compound, space group, method, remark, result
Li4IrFe2, R-3m, "ML-r2SCAN, quasi-harmonic to first order", -, mean linear thermal expansion at 300 K by r2SCAN 23.6 10⁻⁶/K
amorphous Te41Si30Y29 oxide, -, ML-r2SCAN+rVV10, a learned potential made the glass, density 4.59 g/cm³
ordered LaSn0.5Si0.5(1 1 1) surface, Fm-3m, ML-r2SCAN, -, work function 3.18 eV
Ag3Sn on AlGaN2(000-1), -, ML-r2SCAN, -, interface energy 1.79 J/m²